Rough figures, taken from calculations and perturbed at random

formula	space group	case	theory	remark	result
A-La2O3	-	(Zr_La–Y_La) defect complex	approximate hybrid DFT (HSE06)	-	complex binding energy (energy cost of separating the pair) for Y_La× + Zr_La′ -> (Y_La–Zr_La)′ 0.49 eV
rutile GeO2	P42/mnm	(V_Ge–Si_Ge) defect complex	approximate hybrid DFT (HSE06)	Si_Ge–v_Ge(-4) may not be converged; Si_Ge–v_Ge can rearrange into a lower defect; v_Ge(-4) may not be converged; v_Ge can rearrange into a lower defect	complex binding energy (energy cost of separating the pair) for Si_Ge× + V_Ge′′′′ -> (Si_Ge–V_Ge)′′′′ 0.02 eV
h-BN	P63/mmc	(V_N–O_N) defect complex	approximate hybrid DFT (HSE06)	O_N–v_N(+1) has rearranged away from the named sites; O_N–v_N can rearrange into a lower defect	complex binding energy (energy cost of separating the pair) for O_N• + V_N× -> (O_N–V_N)• 0.28 eV
anatase (TiO2)	-	(N_O–Mg_Ti) defect complex	approximate hybrid DFT (HSE06)	-	complex binding energy (energy cost of separating the pair) for Mg_Ti′′ + N_O•• -> (Mg_Ti–N_O)× 1.24 eV
β-Si3N4	P63/m	Mg on Si's site next to Ti on Si's site	approximate hybrid DFT (HSE06)	-	complex binding energy (energy cost of separating the pair) for Mg_Si× + Ti_Si× -> (Mg_Si–Ti_Si)× 0.78 eV
wurtzite AlN	P63mc	(Hf_Al–Hf_Al) defect complex	approximate hybrid DFT (HSE06)	-	complex binding energy (energy cost of separating the pair) for Hf_Al× + Hf_Al• -> (Hf_Al–Hf_Al)• 0.62 eV
wurtzite GaN	P63mc	(Mn_Ga–Cd_Ga) defect complex	approximate hybrid DFT (HSE06)	-	complex binding energy (energy cost of separating the pair) for Cd_Ga′ + Mn_Ga• -> (Cd_Ga–Mn_Ga)× 0.65 eV
rhombohedral LaAlO3	-	(V_O–Hf_Al) defect complex	approximate hybrid DFT (HSE06)	-	complex binding energy (energy cost of separating the pair) for neutral pair from neutral constituents 1.19 eV
HfZrO4	Pc	Sr on Hf's site next to Ta on Hf's site, an ordered alloy	approximate hybrid DFT (HSE06)	Sr_Hf–Ta_Hf(-6) can rearrange into a lower defect; some electrons of Sr_Hf–Ta_Hf(-6) may be the host's own; Sr_Hf–Ta_Hf(-6) may not be converged; some electrons of Ta_Hf(-4) may be the host's own	complex binding energy (energy cost of separating the pair) for Sr_Hf′′ + Ta_Hf′′′′ -> (Sr_Hf–Ta_Hf)′′′′′′ -0.45 eV
alpha-Al2O3	R-3c	Ca on Al's site next to Zr on Al's site	approximate hybrid DFT (HSE06)	-	complex binding energy (energy cost of separating the pair) for Ca_Al′ + Zr_Al′ -> (Ca_Al–Zr_Al)′′ 0.02 eV
diamond cubic Si	-	(Pt_Si–Bi_Si) defect complex	approximate hybrid DFT (HSE06)	-	complex binding energy (energy cost of separating the pair) for Bi_Si• + Pt_Si′ -> (Bi_Si–Pt_Si)× 0.38 eV
bixbyite In2O3	Ia-3	Mg on In's site next to a vacancy of O	approximate hybrid DFT (HSE06)	-	complex binding energy (energy cost of separating the pair) for neutral pair from neutral constituents 2.85 eV
cubic GaP	-	(Si_Ga–Si_Ga) defect complex	approximate hybrid DFT (HSE06)	-	complex binding energy (energy cost of separating the pair) for Si_Ga• + Si_Ga• + 2 e⁻ -> (Si_Ga–Si_Ga)× 0.2 eV
ferroelectric orthorhombic HfO2	-	(V_O–C_O) defect complex	approximate hybrid DFT (HSE06)	-	complex binding energy (energy cost of separating the pair) for C_O• + V_O•• -> (C_O–V_O)••• 0.84 eV
indium gallium zinc oxide InGaZnO4	P2/m	(O_i–Ga_Zn) defect complex, ordered mixed crystal	approximate hybrid DFT (HSE06)	-	complex binding energy (energy cost of separating the pair) for Ga_Zn• + O_i× -> (Ga_Zn–O_i)• 0 eV
4H-SiC	-	(V_C–Ti_Si) defect complex	approximate hybrid DFT (HSE06)	-	complex binding energy (energy cost of separating the pair) for Fermi level in the middle of the gap 1.41 eV
monoclinic ZrO2	P21/c	(Ta_Zr–Cl_O) defect complex	approximate hybrid DFT (HSE06)	the host may rearrange around Cl_O(+3)	complex binding energy (energy cost of separating the pair) for Cl_O••• + Ta_Zr• -> (Cl_O–Ta_Zr)•••• -0.28 eV
cubic Sc2O3	Ia-3	(H_i–Mg_Sc) defect complex	approximate hybrid DFT (HSE06)	-	complex binding energy (energy cost of separating the pair) for Mg_Sc′ + H_i• -> (Mg_Sc–H_i)× 1.04 eV
diamond-cubic Ge	Fd-3m	(F_i–F_i) defect complex	approximate hybrid DFT (HSE06)	-	complex binding energy (energy cost of separating the pair) for neutral pair from neutral constituents 1.13 eV
HfSiO4	I41/amd	Al on Si's site next to Y on Hf's site	approximate hybrid DFT (HSE06)	-	complex binding energy (energy cost of separating the pair) for Al_Si× + Y_Hf′ -> (Al_Si–Y_Hf)′ 0.55 eV
magnesium oxide MgO	Fm-3m	(V_O–Ga_Mg) defect complex	approximate hybrid DFT (HSE06)	-	complex binding energy (energy cost of separating the pair) for neutral pair from neutral constituents 1.37 eV
α-quartz SiO2	-	(Mg_Si–C_O) defect complex	approximate hybrid DFT (HSE06)	-	complex binding energy (energy cost of separating the pair) for C_O× + Mg_Si′ -> (C_O–Mg_Si)′ 1.76 eV
cubic BAs	-	(V_B–Si_As) defect complex	approximate hybrid DFT (HSE06)	-	complex binding energy (energy cost of separating the pair) for neutral pair from neutral constituents 1.19 eV
zinc-blende AlAs	F-43m	C on As's site next to Si on Al's site	approximate hybrid DFT (HSE06)	-	complex binding energy (energy cost of separating the pair) for Fermi level at the valence band maximum 0.5 eV